Values estimated by a neural network for known or invented materials (not calculations):

| Compound | Symmetry | Case | Theory | Remark | Result |
|---|---|---|---|---|---|
| gamma-nickel | - | dilute Si solute | ML-r²SCAN | - | E_sol relative to the pure solute element -1.5 eV |
| manganese | Im-3m | dilute Ni solute | ML-r²SCAN | - | E_sol relative to the pure solute element -0.3 eV |
| Ca5In4O4Se7 | Imm2 | - | ML-r2SCAN+rVV10 | - | electron band mass 0.24 m₀ |
| melt-quenched amorphous S0.6Te0.29Ga0.11 | - | - | an ML model of a learned potential | - | mass density (ρ) 3.8 g/cm^3 |
| melt-quenched amorphous La0.63Ta0.37O1.87 | - | - | ML-r2SCAN+rVV10 | a learned potential made the glass | E 85 GPa |
| La2Rh6P | Fm-3m | - | ML-r²SCAN | - | Drude plasma frequency 4.2 eV |
| Sc2Al2Ge2C | I4/mmm | (110) slab | an ML model of the study of adsorption in HSE06 (starting from r2SCAN+rVV10's structures) | - | C adsorption energy (HSE06) 2.7 eV |
| Bi24P2O41 | P222 | (001) slab | ML-r²SCAN | - | E_surf 0.5 J/m^2 |
| LaScSeS | R3m | - | ML-r²SCAN | - | bulk modulus 84 GPa |
| Pt2Ga | Fmmm | (115) slab | ML-r²SCAN | - | work function Φ 5.1 eV |
| ScHf4Co5 | P-3m1 | (10-11) slab | ML-r²SCAN | - | NH2 adsorption energy using the regularized-restored SCAN (r²SCAN) functional -1.7 eV |
| melt-quenched amorphous Zr0.69Ti0.22P0.09O2.04 | - | - | ML-r2SCAN with HSE06's shift | a learned potential made the glass; this method failed a lab check | estimated E_Tauc 4.4 eV |
| bilayer Nb2CuS4 | - | - | ML-r2SCAN+rVV10 | this method failed a lab check | ideal work of separation 0.40 J/m^2 |
| beta-tungsten | - | dilute Ru solute | ML-r²SCAN | - | E_sol relative to the pure solute element 0.1 eV |
| Li8Ag4InAl3As8 | Pccm | - | ML-r2SCAN+rVV10 | - | bulk modulus 59 GPa |
| strontium bromate | Fdd2 | (100) slab | ML-r²SCAN | - | ionisation energy 7.4 eV |